# Estimates from a network trained on simulations for known or invented materials

1. Zr6PtSb2 in P-62m, No. 189, (20-21) surface: ML-RPBE carbon adsorption energy calculated with the RPBE functional 0.92 eV
2. PtIn in Pnma, No. 62, (001) surface: ML-RPBE hydrogen adsorption energy calculated with the RPBE functional -0.19 eV
3. ZnAl2SiN4 in I-42m, No. 121, (102) surface: an ML model of the study of adsorption in HSE06 (starting from r2SCAN+rVV10's structures) ΔE_H* (HSE06) -0.68 eV
4. Mo2Ga2N in P6_3/mmc, No. 194, (0001) surface: an ML model of the study of adsorption in HSE06 (starting from r2SCAN+rVV10's structures) ΔE_S* (HSE06) -1.53 eV
5. Tl5Po2F13 in P-1, No. 2, (011) surface: an ML model of the study of adsorption in HSE06 (starting from r2SCAN+rVV10's structures) HSE06 adsorption energy of CO -0.10 eV
6. BaAu2Ge in I-4m2, No. 119, (001) surface: ML-DFT (r2SCAN) meta-GGA (r2SCAN) adsorption energy for *H -0.14 eV
7. MgInAsS in R3m, (11-20) surface: ML-RPBE RPBE adsorption energy of CH3 1.12 eV
8. Pt3RhO5 in C2/m, (20-1) surface: ML-DFT (r2SCAN) meta-GGA (r2SCAN) adsorption energy for *C 2.56 eV
9. Rb4Y3Mg2TlS9 in P-1, (10-1) surface: an ML model of the study of adsorption in HSE06+D4 (starting from r2SCAN+rVV10's structures) adsorption energy E_ads of CO calculated using HSE06 with the D4 dispersion correction -0.52 eV
10. YIrGe in Pnma, No. 62, (101) surface: ML-DFT (r2SCAN) meta-GGA (r2SCAN) adsorption energy for *F -2.53 eV
11. Au3Cu in Pm-3m, (111) surface: an ML model of the study of adsorption in HSE06 (starting from r2SCAN's structures) ΔE_H* (HSE06) 0.01 eV
12. Y5CdTe4 in I4/m, No. 87, (001) surface: ML-RPBE hydrogen adsorption energy calculated with the RPBE functional -0.19 eV
13. ordered SnAs0.25P0.75 in R-3, No. 148, (10-10) surface: an ML model of the study of adsorption in HSE06+D4 (starting from r2SCAN's structures) adsorption energy E_ads of CO calculated using HSE06 with the D4 dispersion correction -0.29 eV
14. Ra3In2WO9 in P-3m1, No. 164, (10-10) surface: ML-RPBE nitrogen adsorption energy calculated with the RPBE functional 1.94 eV
15. SrCuGe3 in Cmmm, No. 65, (010) surface: an ML model of the study of adsorption in HSE06 (starting from r2SCAN's structures) ΔE_O* (HSE06) -0.34 eV
16. Y2ReAl3 in R-3m, No. 166, (10-14) surface: ML-DFT (r2SCAN) meta-GGA (r2SCAN) adsorption energy for *H -0.96 eV
17. TlCr(SO4)2 in C2/m, (001) surface: an ML model of the study of adsorption in HSE06+D4 (starting from r2SCAN's structures) adsorption energy of hydrogen from HSE06 with the D4 dispersion correction 0.53 eV
18. MnCo2Ge2 in P-3m1, (10-13) surface: an ML model of the study of adsorption in HSE06+D4 (starting from r2SCAN's structures) adsorption energy of hydrogen from HSE06 with the D4 dispersion correction -0.61 eV
19. titanium diboride (TiB2) in P6/mmm, No. 191, (10-11) surface: ML-RPBE oxygen adsorption energy calculated with the RPBE functional -1.79 eV
20. iron (Fe) in Fm-3m, No. 225, (331) surface: ML-RPBE oxygen adsorption energy calculated with the RPBE functional -0.81 eV
21. TaNiSn in Pnma, No. 62, (201) surface: ML-BEEF-vdW, on RPBE's structures O adsorption energy (BEEF-vdW) -1.84 eV
22. FrY2CuS4 in Cmcm, No. 63, (001) surface: an ML model of the study of adsorption in HSE06 (starting from r2SCAN's structures) ΔE_O* (HSE06) 1.43 eV
23. Co2BeAl in Fm-3m, No. 225, (110) surface: ML-DFT (r2SCAN) meta-GGA (r2SCAN) adsorption energy for *S -2.67 eV
24. Rh2Ru13 in P-1, (-113) surface: an ML model of the study of adsorption in HSE06 (starting from r2SCAN's structures) ΔE_H* (HSE06) -0.81 eV